Surrogate-model predictions

ML-r²SCAN+rVV10 predicts that the WB2(0001) [P63/mmc]/MgO(100) [Fm-3m] interface (remark: this method failed a lab check: work of separation) has a work per unit area to separate the interface into two free surfaces of 1.04 J/m^2. ML-r²SCAN+rVV10 gives the Li3As(0001) [P63/mmc]/SrZn2As2(0001) [P-3m1] interface a work per unit area to separate the interface into two free surfaces of 1.41 J/m^2. ML-r²SCAN+rVV10 gives polar orthorhombic hafnia-type HfO2(110) with a Fe(110) overlayer (remark: this method failed a lab check: a work of adhesion's change between two substrates) a reversible work per unit area to separate the interface into two free surfaces of 2.2 J/m^2. ML-r²SCAN+rVV10 predicts that the Nb3Si(100) [P42/n]/BaSe3(100) [P-421m] interface (remark: this method failed a lab check: work of separation) has a work per unit area to separate the interface into two free surfaces of 2.88 J/m^2. ML-r²SCAN+rVV10 predicts that the ZrTe2(0001) [P-3m1]/Ca2Sn(100) [Pnma] interface (remark: this method failed a lab check: work of separation) has a work per unit area to separate the interface into two free surfaces of 0.96 J/m^2. ML-r²SCAN+rVV10 gives the Pa(110) [I4/mmm]/SrMg(111) [Pm-3m] interface a work per unit area to separate the interface into two free surfaces of 1.91 J/m^2. ML-r²SCAN+rVV10 predicts that the TaNi3(010) [Pmmn]/Pm(0001) [P63/mmc] interface has a work per unit area to separate the interface into two free surfaces of 3.84 J/m^2. ML-r²SCAN+rVV10 predicts that F-43m VFeSb(110) on I-42d CuAlSe2(101) has a work per unit area to separate the interface into two free surfaces of 1.28 J/m^2. ML-r²SCAN+rVV10 predicts that Al(111) on TaN-ended Ta2N(11−21) (ε-Fe2N structure) (remark: this method has passed no lab check, and failed one on pairs that react) has a reversible work per unit area to separate the interface into two free surfaces of 3.05 J/m^2. ML-r²SCAN+rVV10 predicts that the HfW2(100) [Fd-3m]/SrPd2(110) [Fd-3m] interface has a work per unit area to separate the interface into two free surfaces of 3.64 J/m^2. ML-r²SCAN+rVV10 gives the Cu(110) [Fm-3m]/ZrO2(100) [P42/nmc] interface (remark: this method failed a lab check: work of separation) a work per unit area to separate the interface into two free surfaces of 1.85 J/m^2. ML-r²SCAN+rVV10 gives the SrCN2(11-20) [R-3m]/BaTiO3(11-20) [R3m] interface a work per unit area to separate the interface into two free surfaces of 1.04 J/m^2. ML-r²SCAN+rVV10 predicts that the PdSi(101) [Pnma]/AlPO4(0001) [P3121] interface (remark: this method failed a lab check: work of separation) has a work per unit area to separate the interface into two free surfaces of 1.14 J/m^2. ML-r²SCAN+rVV10 predicts that YF3(010) with an Au(001) overlayer (remark: this method failed a lab check: a work of adhesion's change between two substrates) has a reversible work per unit area to separate the interface into two free surfaces of 0.39 J/m^2. ML-r²SCAN+rVV10 predicts that the Mo3Te4(10-11) [R-3]/HfN(100) [Fm-3m] interface has a work per unit area to separate the interface into two free surfaces of 1.59 J/m^2. ML-r²SCAN+rVV10 gives the WN(0001) [P-6m2]/ZrNi3(0001) [P63/mmc] interface a work per unit area to separate the interface into two free surfaces of 5.22 J/m^2. ML-r²SCAN+rVV10 gives the Au(111) [Fm-3m]/W(110) [Im-3m] interface a work per unit area to separate the interface into two free surfaces of 4.11 J/m^2. ML-r²SCAN+rVV10 predicts that the SrRuO3(100) [Pnma]/CaAg(001) [Cmcm] interface has a work per unit area to separate the interface into two free surfaces of 2.74 J/m^2. ML-r²SCAN+rVV10 gives the TaB2(10-11) [P6/mmm]/Ca3SiO(110) [Pnma] interface (remark: this method failed a lab check: work of separation) a work per unit area to separate the interface into two free surfaces of 1.59 J/m^2. ML-r²SCAN+rVV10 predicts that the W(110) [Im-3m]/PrN(100) [Fm-3m] interface (remark: this method failed a lab check: work of separation) has a work per unit area to separate the interface into two free surfaces of 2.46 J/m^2. ML-r²SCAN+rVV10 gives the BaNb4O6(001) [P4/mmm]/BaHBr(001) [P4/nmm] interface (remark: this method failed a lab check: work of separation) a work per unit area to separate the interface into two free surfaces of 0.41 J/m^2. ML-r²SCAN+rVV10 gives the FeCo(110) [Pm-3m]/NbP(101) [I41md] interface a work per unit area to separate the interface into two free surfaces of 3.99 J/m^2. ML-r²SCAN+rVV10 predicts that Im-3m K(111) on P63/mmc Tc(0001) has a work per unit area to separate the interface into two free surfaces of 1.19 J/m^2. ML-r²SCAN+rVV10 predicts that the CuAl2(110) [I4/mcm]/Pb(100) [Fm-3m] interface has a work per unit area to separate the interface into two free surfaces of 1.29 J/m^2.